According to ML-r²SCAN, Ni₁₀In₃Zn₆Ti₃Sc₂ (I4/m, no. 87) has a reflectance (550 nm) of 53.6 %. At the ML-r²SCAN level, ZnRhCa₄ (P4/mmm, no. 123) shows a reflectance (550 nm) of 63.3 %. According to ML-r²SCAN, SrSnS2F (P4/nmm) has a reflectance (550 nm) of 21.2 %. At the ML-r²SCAN level, Pd₄Zn₇Al₇LaBa₂ (P4/nmm, no. 129) shows a reflectance (550 nm) of 59.2 %. At the ML-r²SCAN level, Pt₃TiMg₂Ge₄ (P-4m2, no. 115) shows a reflectance (550 nm) of 54.8 %. According to ML-r²SCAN, TiGeTe (P4/nmm, no. 129) has a reflectance (550 nm) of 46.7 %. At the ML-r²SCAN level, RuPdCuCo₇Hf (C2/m, no. 12) shows a reflectance (550 nm) of 60.1 %. According to ML-r²SCAN, SnMgY (Pmm2, no. 25) has a reflectance (550 nm) of 47.9 %. According to ML-r²SCAN, Fe4CoRhGe2 (P3m1) has a reflectance (550 nm) of 55.7 %. According to ML-r²SCAN, NiZrBN (P4/nmm, no. 129) has a reflectance (550 nm) of 44.0 %. At the ML-r²SCAN level, Ga₂La₃Si₁₀Te₃ (Fmmm, no. 69) shows a reflectance (550 nm) of 47.7 %. At the ML-r²SCAN level, AuCuAlNb₂ (P6₃mc, no. 186) shows a reflectance (550 nm) of 56.0 %. According to ML-r²SCAN, Ni₂Mo₂Si₂C (C2/m, no. 12) has a reflectance (550 nm) of 50.5 %. According to ML-r²SCAN, LaSi₂Ni₄Pt (C2/m, no. 12) has a reflectance (550 nm) of 54.7 %. According to ML-r²SCAN, ScIn5 (C2/m) has a reflectance (550 nm) of 75.0 %. According to ML-r²SCAN, TbLa₂Si₂ (P4/mbm, no. 127) has a reflectance (550 nm) of 49.1 %.